Estimated by a model fitted to DFT

According to ML-predicted r2SCAN+rVV10, Pm-3m LaPd3(111) on P6322 Ni3N(0001) has a work per unit area to separate the interface into two free surfaces of 3.3 J/m2.
According to ML-predicted r2SCAN+rVV10, Pm-3m YPd3(110) on P6/mmm LaCu2(10-10) has a work per unit area to separate the interface into two free surfaces of 3.44 J/m2.
According to ML-predicted r2SCAN+rVV10, P63/mmc Mg(0001) on C2/m AlWO4(20-1) (remark: this method failed a lab check: work of separation) has a work per unit area to separate the interface into two free surfaces of 1.81 J/m2.
At the ML-predicted r2SCAN+rVV10 level, P63/mmc MoTe2(0001) on F-43m GaN(111)A shows a work per unit area to separate the interface into two free surfaces of 0.78 J/m2.
At the ML-predicted r2SCAN+rVV10 level, orthorhombic phosphorus(010) on cubic lead telluride (110) shows a work per unit area to separate the interface into two free surfaces of 0.39 J/m2.
At the ML-predicted r2SCAN+rVV10 level, orthorhombic ScAlN2(100) [wurtzite (11-20)] on trigonal strontium metaantimonate (10-11) shows a work per unit area to separate the interface into two free surfaces of 1.61 J/m2.
According to ML-predicted r2SCAN+rVV10, monoclinic niobium diarsenide (20-1) on body-centered cubic niobium(110) has a work per unit area to separate the interface into two free surfaces of 4.39 J/m2.
At the ML-predicted r2SCAN+rVV10 level, cubic cadmium fluoride (111) on cubic lithium bromide (100) shows a work per unit area to separate the interface into two free surfaces of 0.4 J/m2.
According to ML-predicted r2SCAN+rVV10, tetragonal CuAu(110) on hexagonal SrPd5(10-10) has a work per unit area to separate the interface into two free surfaces of 2.92 J/m2.
According to ML-predicted r2SCAN+rVV10, cubic nickel monoaluminide (110) on orthorhombic Ag2BaSnS4(001) (remark: this method failed a lab check: work of separation) has a work per unit area to separate the interface into two free surfaces of 1.07 J/m2.
At the ML-predicted r2SCAN+rVV10 level, cubic LaRh2(100) on B1 lithium fluoride (100) (remark: this method failed a lab check: work of separation) shows a work per unit area to separate the interface into two free surfaces of 0.54 J/m2.
At the ML-predicted r2SCAN+rVV10 level, orthorhombic cobalt digermanide (110) on cubic LaRu2(111) shows a work per unit area to separate the interface into two free surfaces of 3.02 J/m2.
According to ML-predicted r2SCAN+rVV10, rhombohedral PdCoO2(0001) on cubic indium phosphide (110) (remark: this method failed a lab check: work of separation) has a work per unit area to separate the interface into two free surfaces of 3.25 J/m2.
At the ML-predicted r2SCAN+rVV10 level, tantalum nitride (11-20) (P-62m) on cubic YPd3(100) shows a work per unit area to separate the interface into two free surfaces of 3.02 J/m2.
At the ML-predicted r2SCAN+rVV10 level, rhombohedral NaErS2(10-14) on tetragonal praseodymium oxyiodide (001) shows a work per unit area to separate the interface into two free surfaces of 0.33 J/m2.
At the ML-predicted r2SCAN+rVV10 level, P63/mmc WB2(0001) on Pbcn CaNb2O6(010) (remark: this method failed a lab check: work of separation) shows a work per unit area to separate the interface into two free surfaces of 2.11 J/m2.